Estimates from a network trained on simulations for real and hypothetical materials:

Crystal	Symmetry	Functional	Hole mass [m0]
trigonal TcNaRbCl₆	P3̄1c	ML-r2SCAN+rVV10	16
HgAt	P-1	ML-r2SCAN+rVV10	0.5
triclinic Ca₂CuB₂S₁₂H₁₂	P1̄	ML-r²SCAN	6
monoclinic CeAgF₅	C2/c	ML-r2SCAN+U	8
orthorhombic ordered Mg₀.₁₂₅Cd₀.₃₇₅Hg₀.₅Te	Pmn2₁	ML-r2SCAN+rVV10	0.6
rhombohedral GeAs₂Rb₄	R32	ML-HSE06 + spin-orbit coupling	3.1
monoclinic Ga₃NaK₂F₁₂	Pm	ML-r²SCAN	17
VRuP4O12	C2/c	ML-r2SCAN+U	15
orthorhombic LaRb₃H₆	C222₁	ML-r2SCAN+rVV10	2.2
monoclinic Ba₃Ge₂S₂	P2/c	ML-r²SCAN	1.0
triclinic LiNaCsFrSi₂Cl₁₂	P1̄	ML-r2SCAN+rVV10	8
Sr2BiAlSe5	Cmc21	ML-r2SCAN+rVV10	0.9